This document contains no calculations or measurements, only machine-learned estimates of what each named method would give. Some random noise has been added.

The value we adopt for the ML-predicted DFT (r2SCAN) segregation energy (final minus initial energy as the dopant leaves the semiconductor interior for the best interface site) of Fe3Si on Si (111) with a substitutional selenium atom at the interface (remark: an idealized interface) is -1.7 eV.
[ML-predicted DFT (r2SCAN)] The segregation energy (energy change on moving the dopant from inside the semiconductor to its most stable interface site) for the Mg_Si substitutional defect at the SiGe (100) face beneath a layer of a-Hf0.9Si0.1O1.45N0.36 (remark: an idealized interface; a learned potential made the glass) is -0.7 eV.
Method: ML-predicted DFT (r2SCAN); property: minimum segregation energy (interface minus semiconductor interior, at the most favourable site); structure: a single vanadium interstitial at the interface between a-La0.8Si0.2O1.6 and Si (100) (remark: an idealized interface; a learned potential made the glass); value: 0.31 eV.
For the solute segregation energy (energy with the dopant at its preferred interface site less that with it in the semiconductor) for an interface between CaSi and Si (110) containing the germanium-on-Si substitution (remark: an idealized interface), the ML-predicted DFT (r2SCAN) value is -0.2 eV.
At the ML-predicted DFT (r2SCAN) level, the segregation energy for the boron-on-Ge substitution sitting between the ZrSi film and the Ge (111) surface (remark: an idealized interface) is about -0.56 eV.
For the segregation energy per dopant atom for antimony substituting for Si at the boundary between Si (100) and a film of HfH2 (remark: an idealized interface), the ML-predicted DFT (r2SCAN) value is about -0.54 eV.
Based on ML-predicted DFT (r2SCAN), the segregation energy (negative when the best interface site is more stable than a site inside the semiconductor) for beryllium substituting for Si at the interface of Si (110) with an overlayer of Re (remark: an idealized interface) is estimated at about -2.3 eV.
We report the ML-predicted DFT (r2SCAN) segregation energy (minimum dopant energy over interface sites minus its energy within the semiconductor) for one platinum atom in an interstitial position at the boundary between SiGe (100) and a film of Nb3Au (remark: an idealized interface) as -2.1 eV.
The ML-predicted DFT (r2SCAN) data give the energy of segregation (dopant at the optimal interface site minus dopant in the semiconductor) for the TiGa3/Si (100) interface with substitutional carbon (remark: an idealized interface) as -0.07 eV.
Note on one chlorine atom in an interstitial position at an interface site in the Er5Si3/Si (111) stack (remark: an idealized interface): interfacial segregation energy with ML-predicted DFT (r2SCAN) is -6.7 eV.
For the dopant segregation energy for substitutional tellurium at an interface site in the Ti3Ir/Ge (111) stack (remark: an idealized interface), the ML-predicted DFT (r2SCAN) value is about -2.2 eV.
